Surrogate-model predictions for materials that may not exist (not first-principles results):

film of I4/mmm ZrH2 (101) on Pnnm In4Se3 (010)
functional: ML-r2SCAN+rVV10 with HSE06 band edges
remark: this method failed a lab check
Φ_Bn: -0.06 eV

P4/mmm CoPt(100) on P2/c YTaO4(001)
functional: ML-r2SCAN+rVV10 with HSE06 band edges
remark: this method failed a lab check
Φ_Bn: 1.39 eV

film of Fm-3m ZrN (100) on Pm-3m Ca3SnO (100), fit 2
functional: ML-r2SCAN+rVV10 with HSE06 band edges
remark: this method failed a lab check
Φ_Bn: 0.57 eV

film of P6/mmm NbAu2 (10-10) on C2/c Lu2SiO5 (11-1)
functional: ML-r2SCAN+rVV10 with HSE06 band edges
remark: this method failed a lab check
Φ_Bn: 1.68 eV

film of Cmcm ScGe2 (010) on P41212 MgAs4 (100)
functional: ML-r2SCAN+rVV10 with HSE06 band edges
remark: this method failed a lab check
Φ_Bn: 0.79 eV

film of Cmcm YGe3 (001) on R-3m CaGa2As2 (11-20)
functional: ML-r2SCAN+rVV10 with HSE06 band edges
remark: this method failed a lab check
Φ_Bn: 0.85 eV

film of Cmmm Ta5B6 (010) on C2/c CaGa4O7 (110)
functional: ML-r2SCAN+rVV10 with HSE06 band edges
remark: this method failed a lab check
Φ_Bn: 0.61 eV

film of I4/mcm Ta2Ni (110) on P-4m2 AlGaAs2 (100) [zincblende (110)]
functional: ML-r2SCAN+rVV10 with HSE06 band edges
remark: this method failed a lab check
Φ_Bn: 0.94 eV

film of C2/m Sr2Ru3O10 (100) on F-43m CuCl (100)
functional: ML-r2SCAN+rVV10 with HSE06 band edges
remark: this method failed a lab check
Φ_Bn: 1.62 eV

film of C2/c Ta6S (10-1) on Fm-3m K2S (111)
functional: ML-r2SCAN+rVV10 with HSE06 band edges
remark: this method failed a lab check
Φ_Bn: 0.12 eV

film of I4/mmm TiAl3 (001) on Pm-3m SrZrO3 (100)
functional: ML-r2SCAN+rVV10 with HSE06 band edges
remark: this method failed a lab check
Φ_Bn: 1.07 eV

film of Fd-3m SrPd2 (110) on F-43m AlSb (110)
functional: ML-r2SCAN+rVV10 with HSE06 band edges
remark: this method failed a lab check
Φ_Bn: 1.06 eV

film of Im-3m Nb (110) on I-42d AgGaTe2 (101)
functional: ML-r2SCAN+rVV10 with HSE06 band edges
remark: this method failed a lab check
Φ_Bn: 0.50 eV

film of P4/mmm PdHg (110) on F-43m BN (110)
functional: ML-r2SCAN+rVV10 with HSE06 band edges
remark: this method failed a lab check
Φ_Bn: 2.35 eV

film of P63/mmc NiAs (10-10) on P63/mmc MnTe (0001)
functional: ML-r2SCAN+rVV10 with HSE06 band edges
remark: this method failed a lab check
Φ_Bn: 0.82 eV

film of I41md NbAs (001) on C2/c BiVO4 (110)
functional: ML-r2SCAN+rVV10 with HSE06 band edges
remark: this method failed a lab check
Φ_Bn: 0.38 eV

film of Fm-3m Ag (100) on C2/c YNbO4 (22-1), fit 2
functional: ML-r2SCAN+rVV10 with HSE06 band edges
remark: this method failed a lab check
Φ_Bn: 1.16 eV

P63/mmc AuSn(10-11) on P63mc GaN(10-10)
functional: ML-r2SCAN+rVV10 with HSE06 band edges
remark: this method failed a lab check
Φ_Bn: 1.25 eV

film of Fm-3m TaN (100) on Fm-3m LiH (100)
functional: ML-r2SCAN+rVV10 with HSE06 band edges
remark: this method failed a lab check
Φ_Bn: 0.77 eV

film of P63/mcm Mn5Ge3 (10-10) on Fm-3m CeO2 (110)
functional: ML-r2SCAN+rVV10 with HSE06 band edges
remark: this method failed a lab check
Φ_Bn: 0.75 eV

Fm-3m ScSe(100) on R-3c Al2O3(0001)
functional: ML-r2SCAN+rVV10 with HSE06 band edges
remark: this method failed a lab check
Φ_Bn: 3.54 eV

film of P63/mcm Ti5Si3 (10-10) on Pnma SrV2O6 (001)
functional: ML-r2SCAN+rVV10 with HSE06 band edges
remark: this method failed a lab check
Φ_Bn: 0.53 eV

film of I4/mmm WSi2 (110) on I-42m NiSi3P4 (100), fit 2
functional: ML-r2SCAN+rVV10 with HSE06 band edges
remark: this method failed a lab check
Φ_Bn: 0.62 eV

film of Cmcm Y3Ge4 (001) on Pna21 LiB3O5 (210)
functional: ML-r2SCAN+rVV10 with HSE06 band edges
remark: this method failed a lab check
Φ_Bn: 2.48 eV